Machine-learning estimates, not calculations

When R-3c LaAlO3(11-20) on P2/c InTaO4(110) is calculated with estimated r²SCAN+rVV10, the ideal work of separation is 2.12 J m⁻².